Estimated by a model fitted to DFT

cubic holmium monotelluride (100) with a tetragonal tungsten monoboride (112) overlayer | ML-predicted r²SCAN+rVV10 | work of separation per unit area 2.16 J m⁻²
P42/mnm IrO2(100) on Im-3m Cs(111) | ML-predicted r²SCAN+rVV10 | work of separation per unit area 1.78 J m⁻²
hexagonal PtSn(10-10) with a hexagonal Pt2Si3(0001) overlayer | ML-predicted r²SCAN+rVV10 | work of separation per unit area 1.92 J m⁻²
orthorhombic LaRh(001) with an α-Al(100) overlayer | ML-predicted r²SCAN+rVV10 | work of separation per unit area 2.69 J m⁻²
Im-3m Ir3Ge7(110) on Im-3m V(110) | ML-predicted r²SCAN+rVV10 | work of separation per unit area 4.22 J m⁻²
P63/mcm Ti5Si3(10-10) on Pnma TiB(001) | ML-predicted r²SCAN+rVV10 | work of separation per unit area 4.81 J m⁻²
hexagonal AuSn(10-11) with a monoclinic Ta2Te3(20-1) overlayer | ML-predicted r²SCAN+rVV10 | work of separation per unit area 0.65 J m⁻²
indium monoselenide (0001) (P63/mmc) with a hexagonal Ta3AlC2(0001) overlayer | ML-predicted r²SCAN+rVV10 (remark: this method failed a lab check: work of separation) | work of separation per unit area 1.8 J m⁻²